Estimates from a network trained on simulations

[ML-r²SCAN+U shifted to the HSE06 gap] Ba2Mg7Mn5Cd6O24 (P4mm): direct absorption edge (α = 10 μm⁻¹) = 3.26 eV
[ML-r²SCAN+U shifted to the HSE06 gap] K5Co2TaO8 (P1): direct absorption edge (α = 10 μm⁻¹) = 3.61 eV
[ML-r²SCAN+U shifted to the HSE06 gap] monoclinic AlUS4 (Cm, monoclinic): direct absorption edge (α = 10 μm⁻¹) = 2.80 eV
[ML-r²SCAN+U shifted to the HSE06 gap] Na2CuPd2O6 (C2/m): direct absorption edge (α = 10 μm⁻¹) = 3.16 eV
[ML-r²SCAN shifted to the HSE06 gap] monoclinic Rb3Ac2ScO6 (C2/m, monoclinic): direct absorption edge (α = 10 μm⁻¹) = 5.32 eV
[ML-r²SCAN+U shifted to the HSE06 gap] triclinic AgAlV2O7 (P-1, triclinic): direct absorption edge (α = 10 μm⁻¹) = 3.78 eV
[ML-r²SCAN+rVV10 shifted to the HSE06 gap] hexagonal Cs2NaAs (P63/mmc, hexagonal): direct absorption edge (α = 10 μm⁻¹) = 1.81 eV
[ML-r²SCAN+U+rVV10 shifted to the HSE06 gap] triclinic InMnPdCl6 (P1, triclinic): direct absorption edge (α = 10 μm⁻¹) = 2.10 eV
[ML-r²SCAN+U shifted to the HSE06 gap] rhombohedral Al2HfVO6 (R3, rhombohedral): direct absorption edge (α = 10 μm⁻¹) = 4.07 eV
[ML-r²SCAN+rVV10 shifted to the HSE06 gap] orthorhombic La2HfSe5 (Pnma, orthorhombic): direct absorption edge (α = 10 μm⁻¹) = 2.68 eV
[ML-r²SCAN+rVV10 shifted to the HSE06 gap] YSI (Pmmn): direct absorption edge (α = 10 μm⁻¹) = 4.11 eV
[ML-r²SCAN shifted to the HSE06 gap] monoclinic AgTiTaO5 (C2/c, monoclinic): direct absorption edge (α = 10 μm⁻¹) = 4.23 eV
[ML-r²SCAN shifted to the HSE06 gap] cubic Na4Ag3MoF12 (Im-3, cubic): direct absorption edge (α = 10 μm⁻¹) = 3.78 eV
[ML-r²SCAN shifted to the HSE06 gap] tetragonal Rb2AgYF6 (I4/m, tetragonal): direct absorption edge (α = 10 μm⁻¹) = 7.82 eV
[ML-r²SCAN shifted to the HSE06 gap] SrMn3O4 (C2/c): direct absorption edge (α = 10 μm⁻¹) = 4.09 eV
[ML-r²SCAN+rVV10 shifted to the HSE06 gap] rhombohedral Bi2Sn3Se6 (R-3m, rhombohedral): direct absorption edge (α = 10 μm⁻¹) = 1.22 eV